{"formula": "InGeCN", "sg": "P3m1, no. 156", "case": "temperature: 300", "xc": "ML-r2SCAN", "average lattice thermal conductivity κ_L at 300 K without isotope scattering (Boltzmann transport equation, r2SCAN) [W/(m·K)]": 113}
{"formula": "SrGa2Te4", "sg": "Cccm, no. 66", "case": "at 300 K", "xc": "ML-r2SCAN+rVV10", "monoisotopic lattice thermal conductivity [W/(m·K)]": 1.8}
{"formula": "Cs2SnCuTe4", "sg": "P2_1/c, no. 14", "case": "temperature: 300", "xc": "ML-r2SCAN+rVV10", "average lattice thermal conductivity κ_L at 300 K without isotope scattering (Boltzmann transport equation, r2SCAN) [W/(m·K)]": 0.30}
{"formula": "Bi2O2(C2O4)", "sg": "I-42m, no. 121", "case": "at 300 K", "xc": "ML-r2SCAN", "monoisotopic lattice thermal conductivity [W/(m·K)]": 1.6}
{"formula": "ZnInAlTeSe3", "sg": "P1, no. 1", "case": "at 300 K", "xc": "ML-r2SCAN+rVV10", "monoisotopic lattice thermal conductivity [W/(m·K)]": 6}
{"formula": "PdScF5", "sg": "P-1, no. 2", "case": "at 300 K", "xc": "ML-r2SCAN", "monoisotopic lattice thermal conductivity [W/(m·K)]": 2.8}
{"formula": "Cs2MgS3", "sg": "Cc, no. 9", "xc": "ML-r2SCAN+rVV10", "average lattice thermal conductivity κ_L at 300 K without isotope scattering (Boltzmann transport equation, r2SCAN) [W/(m·K)]": 0.6}
{"formula": "Y6Ta3FeB2O21", "sg": "Imma, no. 74", "case": "at 300 K", "xc": "ML-r2SCAN+U", "monoisotopic lattice thermal conductivity [W/(m·K)]": 2.8}
{"formula": "Dy3MgAlSn2S11", "sg": "P1, no. 1", "case": "at 300 K", "xc": "ML-r2SCAN", "monoisotopic lattice thermal conductivity [W/(m·K)]": 1.2}
{"formula": "Ba2Si3Te4O4", "sg": "Amm2, no. 38", "case": "at 300 K", "xc": "ML-r2SCAN+rVV10", "monoisotopic lattice thermal conductivity [W/(m·K)]": 1.1}
{"formula": "Hg2SiSe4", "sg": "I-42m, no. 121", "xc": "ML-r2SCAN", "average lattice thermal conductivity κ_L at 300 K without isotope scattering (Boltzmann transport equation, r2SCAN) [W/(m·K)]": 0.7}
{"formula": "Ni2CoMoO6", "sg": "Pc, no. 7", "case": "at 300 K", "xc": "ML-r2SCAN+U", "monoisotopic lattice thermal conductivity [W/(m·K)]": 6}